Machine-learning estimates, not calculations

Pnma CuSbS2(001) on Cmce FeSi2(110) by ML-predicted r²SCAN+rVV10 → work of separation 1.25 J/m²
I4/mmm Pt2Si(112) on Fm-3m Pt(100) by ML-predicted r²SCAN+rVV10 → work of separation 3.85 J/m²
Pm-3m VTc(110) on P42/mnm GeO2(100) by ML-predicted r²SCAN+rVV10 (remark: this method failed a lab check: work of separation) → work of separation 3.7 J/m²
Fm-3m Ni(110) on I-42m Cu2HgGeS4(103) by ML-predicted r²SCAN+rVV10 (remark: this method failed a lab check: work of separation) → work of separation 2.69 J/m²
I4/mmm NbPd3(101) on I4/mcm Mo5Si3(100) by ML-predicted r²SCAN+rVV10 → work of separation 4.71 J/m²
P42/mnm IrO2(100) on Im-3m Ta(100) by ML-predicted r²SCAN+rVV10 → work of separation 5.48 J/m²
CuZn(110)–MnP-structured IrSi(011) interface by ML-predicted r²SCAN+rVV10 (remark: this method has passed no lab check, and failed one on pairs that react) → work of separation 2.64 J/m²
F-43m ZrCoBi(100) on I4/mmm Sr2TiO4(001) by ML-predicted r²SCAN+rVV10 → work of separation 1.03 J/m²
P-4m2 Si3Ge(112) [diamond structure (110)] on Pbcn CaNb2O6(100) by ML-predicted r²SCAN+rVV10 → work of separation 0.42 J/m²
Fm-3m Cu(100) on I-42d CuAlSe2(103) by ML-predicted r²SCAN+rVV10 (remark: this method failed a lab check: work of separation) → work of separation 1.63 J/m²
Ru(0001)–CuAl2-structured Ni2B(112) interface by ML-predicted r²SCAN+rVV10 (remark: this method has passed no lab check, and failed one on pairs that react) → work of separation 4.72 J/m²
I-42m V3S(110) on P42/mnm MgSb2O6(100) by ML-predicted r²SCAN+rVV10 (remark: this method failed a lab check: work of separation) → work of separation 3.4 J/m²
Pnma Pt2Ge3(100) on P-31m Ta2N(10-10) by ML-predicted r²SCAN+rVV10 → work of separation 3.45 J/m²
P4/mbm YB4(100) on Pbcn W2C(101) by ML-predicted r²SCAN+rVV10 → work of separation 3.87 J/m²
Im-3m Mo(110) on Fm-3m LaMg3(111) by ML-predicted r²SCAN+rVV10 → work of separation 2.74 J/m²
Fm-3m Co2MnGa(110) on R-3m Bi2Te3(0001) by ML-predicted r²SCAN+rVV10 (remark: this method failed a lab check: work of separation) → work of separation 1.02 J/m²
Pnma TiB(101) on Fm-3m Th(111) by ML-predicted r²SCAN+rVV10 → work of separation 3.17 J/m²
P213 RuSi(100) on P42/mnm MgSb2O6(100) by ML-predicted r²SCAN+rVV10 → work of separation 2.23 J/m²
Pca21 CoAsS(010) on P21/m ZrSe3(001) by ML-predicted r²SCAN+rVV10 → work of separation 0.28 J/m²
P213 OsSi(100) on P3221 SiO2(01-11) by ML-predicted r²SCAN+rVV10 → work of separation 1.96 J/m²
Fm-3m YP(100) on Fm-3m TiN(100) by ML-predicted r²SCAN+rVV10 → work of separation 0.98 J/m²
I4/m Ti5Se4(110) on P-62m Pt2Ge(10-11) by ML-predicted r²SCAN+rVV10 → work of separation 1.91 J/m²
I4/mmm NbPd3(001) on Pm-3m TbZn(100) by ML-predicted r²SCAN+rVV10 → work of separation 3.8 J/m²
Pm-3n V3Si(100) on P6422 TaSi2(10-11) by ML-predicted r²SCAN+rVV10 → work of separation 4.12 J/m²
Cmcm NiB(110) on P42/mnm CoGa3(001) by ML-predicted r²SCAN+rVV10 → work of separation 3.01 J/m²
Pmmn Ag3Sn(001) on P-6m2 WC(10-10) by ML-predicted r²SCAN+rVV10 → work of separation 1.87 J/m²
P4/nmm AgLaOS(102) on Pnnm CaCl2(010) by ML-predicted r²SCAN+rVV10 → work of separation 0.71 J/m²
Pb(001)–olivine-structured BeAl2O4(100) interface by ML-predicted r²SCAN+rVV10 (remark: this method failed a lab check: a work of adhesion's change between two substrates) → work of separation 0.92 J/m²
P-62m Pd2Si(10-10) on P4/mcc NbTe4(110) by ML-predicted r²SCAN+rVV10 → work of separation 1.24 J/m²
R-3m B13C2(01-12) on P63/mmc Ti3Al(0001) by ML-predicted r²SCAN+rVV10 → work of separation 5.37 J/m²
R-3m PtCoO2(01-12) on Fddd SrN6(113) by ML-predicted r²SCAN+rVV10 (remark: this method failed a lab check: work of separation) → work of separation 0.82 J/m²
I4/mmm NbPd3(001) on Pm-3m CoGa(110) by ML-predicted r²SCAN+rVV10 → work of separation 4.22 J/m²